Properties predicted by machine learning:

Pb(111)–Sr-ended SrHfO3(010) interface / ML-r2SCAN+rVV10 with HSE06 band edges / Schottky barrier to the conduction band 2.75 eV
Na(110)–LiYF4(101) interface / ML-r2SCAN+rVV10 with HSE06 band edges / Schottky barrier to the conduction band 2.13 eV
Co(0001)–LaGaO3(010) interface / ML-r2SCAN+rVV10 with HSE06 band edges / Schottky barrier to the conduction band 2.69 eV
Cu(001) on Ti-ended CaTiO3(010) (orthorhombic perovskite structure) / ML-r2SCAN+rVV10 with HSE06 band edges / Schottky barrier to the conduction band 0.37 eV
Pb(111)–Y2SiO5(001) interface / ML-r2SCAN+rVV10 with HSE06 band edges / Schottky barrier to the conduction band 3.17 eV
La(001)–YPO4(100) interface / ML-r2SCAN+rVV10 with HSE06 band edges / Schottky barrier to the conduction band 2.36 eV
Ni(111) on BiOCl(001) (matlockite structure) / ML-r2SCAN+rVV10 with HSE06 band edges / Schottky barrier to the conduction band -0.09 eV
Sb(0001)–WO3(−101) interface / ML-r2SCAN+rVV10 with HSE06 band edges / Schottky barrier to the conduction band 0.15 eV
Bi(0001)–Si-ended La2SiO5(010) interface / ML-r2SCAN+rVV10 with HSE06 band edges / Schottky barrier to the conduction band 2.64 eV
Rh(001) on K-ended KMgF3(001) (cubic perovskite structure) / ML-r2SCAN+rVV10 with HSE06 band edges / Schottky barrier to the conduction band 5.71 eV
Pt(111)–Li2SiO3(100) interface / ML-r2SCAN+rVV10 with HSE06 band edges / Schottky barrier to the conduction band 4.50 eV
Sc(0001)–LiGaO2(010) interface / ML-r2SCAN+rVV10 with HSE06 band edges / Schottky barrier to the conduction band 0.65 eV
Cd(0001) on MgGa2O4(001) (spinel structure) / ML-r2SCAN+rVV10 with HSE06 band edges / Schottky barrier to the conduction band 1.22 eV
Sb(0001) on ZrO2(001) (tetragonal zirconia structure) / ML-r2SCAN+rVV10 with HSE06 band edges / Schottky barrier to the conduction band 1.40 eV
Sb(0001)–Sr-ended SrHfO3(010) interface / ML-r2SCAN+rVV10 with HSE06 band edges / Schottky barrier to the conduction band 3.81 eV
Sr(001)–BaO-ended BaZrO3(001) interface / ML-r2SCAN+rVV10 with HSE06 band edges / Schottky barrier to the conduction band 0.23 eV
TiN(001)–Sr-ended SrSnO3(010) interface / ML-r2SCAN+rVV10 with HSE06 band edges / Schottky barrier to the conduction band -0.36 eV
Ir(111) on KTaO3(110) (cubic perovskite structure) / ML-r2SCAN+rVV10 with HSE06 band edges / Schottky barrier to the conduction band 0.14 eV
Rh(001)–MgAl2O4(001) interface / ML-r2SCAN+rVV10 with HSE06 band edges / Schottky barrier to the conduction band 3.58 eV
Re(0001)–GaN(10−10) interface / ML-r2SCAN+rVV10 with HSE06 band edges / Schottky barrier to the conduction band 1.24 eV
Ta(110)–ZnWO4(010) interface / ML-r2SCAN+rVV10 with HSE06 band edges / Schottky barrier to the conduction band 0.39 eV
Ir(001)–AlN(10−10) interface / ML-r2SCAN+rVV10 with HSE06 band edges / Schottky barrier to the conduction band 3.44 eV
Pd(001)–ZnO(11−20) interface / ML-r2SCAN+rVV10 with HSE06 band edges / Schottky barrier to the conduction band 0.53 eV
Bi(0001)–LiTaO3(10−10) interface / ML-r2SCAN+rVV10 with HSE06 band edges / Schottky barrier to the conduction band 1.58 eV